Estimates, from a fitted model

# ML-estimated energy of formation [eV/atom]; ML-estimated compression modulus [GPa]; ML-estimated Young's modulus [gigapascals]; ML-estimated thermal conductivity k [W/(m K)]
La15Ti3Sn9Au: -0.76, 57, 72, 1.0
SrSnF6: -3.28, 23.4, 38.8, 2.7
HgAs2: 0.02, 34.8, 43.5, 2.2
EuBr3: -2.03, 23.8, 28.8, 1.1
V4O3: -1.95, 195, 244, 9
Ag3SbS4: -0.17, 41.0, 31.9, 0.49
TaCe3: -0.01, 35.1, 43.3, 7.5
HfF2 (space group I4/mmm): -3.04, 101, 120, 6.4